{"formula": "interface between BaO and InGaSb2", "xc": "ML-r2SCAN with hybrid band edges", "remark": "a learned potential made the glass; this method failed a lab check", "electron barrier [eV]": 1.87}
{"formula": "cubic germanium(IV) nitride (Ge3N4)", "sg": "#227", "xc": "ML-HSE06 hybrid DFT", "electronic permittivity": 5.96}
{"formula": "tetragonal Ba2IrO4(001) surface", "sg": "#139", "xc": "ML-RPBE", "adsorption energy of O by RPBE [eV]": 2.43}
{"formula": "tetragonal KZr6GaY", "sg": "#129", "xc": "ML-r2SCAN meta-GGA", "shear modulus [GPa]": 23.8}
{"formula": "orthorhombic ZnNiSi(210) surface", "sg": "#62", "xc": "ML-r2SCAN meta-GGA", "surface energy [J/m²]": 1.16}
{"formula": "BaCaAu4", "sg": "P6/mmm", "xc": "ML-r2SCAN meta-GGA", "formation energy [eV per atom]": -0.78}
{"formula": "Pd/3C-SiC(110)", "xc": "ML-r2SCAN meta-GGA", "interface energy [J/m²]": -0.20}
{"formula": "InP(100) on Ge(111), fit 2", "xc": "ML-r2SCAN+rVV10", "remark": "this method failed a lab check", "work of separation [J/m²]": 1.88}
{"formula": "Bi2MgO6(100) on hexagonal CdS(11-20)", "xc": "ML-r2SCAN+rVV10", "remark": "this method failed a lab check", "work of separation [J/m²]": 1.09}
{"formula": "Sm2Mg13Se7S10", "sg": "R-3m", "case": "(01-12) surface", "xc": "ML-r2SCAN meta-GGA", "adsorption energy of F by r2SCAN [eV]": -1.15}
{"formula": "ScAlN2", "sg": "P1", "xc": "ML-HSE06 hybrid DFT", "predicted band gap [eV]": 3.95}
{"formula": "MgFeGeO4", "sg": "P4122", "case": "(001) surface", "xc": "ML-r2SCAN+U+rVV10", "surface energy [J/m²]": 1.47}